{"formula": "PtAl2 on an AlGaSb2(001) substrate", "xc": "ML-r2SCAN", "interfacial energy [J m-2]": 0.81}
{"formula": "amorphous Ti0.9Ca0.1O1.9 on GaN", "xc": "ML-r²SCAN with hybrid band edges", "remark": "a learned potential made the glass; this method failed a lab check", "conduction-band offset ΔEc (Ti0.9Ca0.1O1.9 relative to GaN) [eV]": 0.72}
{"formula": "chalcopyrite GeMgP2", "case": "P-on-Ge antisite (P_Ge)", "xc": "ML-HSE06", "remark": "further charges may be stable", "acceptor ionization energy (0/1-) [eV]": 1.94}
{"formula": "monoclinic CuNi3O4", "sg": "P2_1/m", "xc": "ML-HSE06", "ε∞": 5.34}
{"formula": "triclinic Ac5Cl3Sb4", "sg": "P-1", "xc": "ML-r²SCAN+rVV10", "estimated VBM–CBM gap [eV]": 0.40}
{"formula": "Y2Au on a 6H-SiC(0001) substrate", "xc": "ML-r2SCAN", "interfacial energy [J m-2]": 1.28}
{"formula": "hexagonal Au3Fe3Sn2", "sg": "P-6m2", "xc": "ML-r²SCAN, quasi-harmonic to first order", "r²SCAN orientation-averaged coefficient of linear thermal expansion at 300 K [×10⁻⁶ K⁻¹]": 18.7}
{"formula": "crystalline Hf3MgN4 gate electrode on amorphous SiO2", "xc": "ML-r2SCAN", "remark": "a learned potential made the glass; this method failed a lab check", "effective workfunction Φ_eff [eV]": 4.13}
{"formula": "monoclinic Ag2AsCuS4", "sg": "Pc", "xc": "ML-r2SCAN", "direction-averaged phonon thermal conductivity of the isotopically pure crystal at 300 K from the Boltzmann transport equation with r2SCAN [W m-1 K-1]": 0.45}
{"formula": "Ca2N/ML SnS2 contact", "xc": "ML-r²SCAN+rVV10", "unrelaxed work of adhesion [J m-2]": 2.87}
{"formula": "GaAs0.3125P0.5625Sb0.125/ZnTe on Ge(110)", "xc": "ML-HSE06 + spin-orbit coupling", "remark": "this method failed a lab check", "barrier height for holes going from GaAs0.3125P0.5625Sb0.125 to ZnTe [eV]": -0.33}
{"formula": "Sr2CdHgBr8", "sg": "Pccm", "xc": "ML-r²SCAN+rVV10", "electron band mass [mₑ]": 0.53}
{"formula": "junction between InP and CdxMg1−xS (x = 0.375), strained to GaAs (001)", "xc": "ML-HSE06 + spin-orbit coupling", "remark": "this method failed a lab check", "barrier height for holes going from InP to Cd0.375Mg0.625S [eV]": 1.67}
{"formula": "junction between Ge1−xSnx (x = 0.0625) and MgS1−xSex (x = 0.125), strained to AlAs (001)", "xc": "ML-HSE06 + spin-orbit coupling", "remark": "this method failed a lab check", "barrier height for holes going from Ge0.9375Sn0.0625 to MgS0.875Se0.125 [eV]": 2.54}
{"formula": "monoclinic Mg2S8Ti3V", "sg": "Cm", "case": "Mg-on-Ti antisite (Mg_Ti)", "xc": "ML-r²SCAN with HSE06 band edges", "remark": "further charges may be stable", "acceptor ionization energy (0/1-) [eV]": 0.38}
{"formula": "SCl2", "sg": "Pmc21", "xc": "ML-r²SCAN and r²SCAN+rVV10", "ε∞": 3.59}